Surrogate-model predictions.

With ML-r2SCAN+rVV10, we obtain for Al–Si–N–H glass (28 at.% Al, 31 at.% Si, 17 at.% N and 24 at.% H, 2.011 g/cc) (remark: a learned potential made the glass) a formation energy per atom of -0.45 eV atom⁻¹. Calculations on TaYOx glass (Ta:Y = 51:49) with ML-r2SCAN+rVV10 (remark: a learned potential made the glass) yield a formation energy per atom of -3.46 eV atom⁻¹. With ML-r2SCAN+rVV10, we obtain for hafnium phosphorus oxide glass (P/(Hf+P) = 0.18) (remark: a learned potential made the glass) a formation energy per atom of -3.48 eV atom⁻¹. Calculations on aluminum lanthanum oxide glass (Al0.7La0.3O1.5) with ML-r2SCAN+rVV10 (remark: a learned potential made the glass) yield a formation energy per atom of -3.41 eV atom⁻¹.